{"formula": "FeBi4Te4S3", "sg": "P-4", "xc": "ML-DFT (r2SCAN)", "net magnetic moment [μB per atom]": 0.001}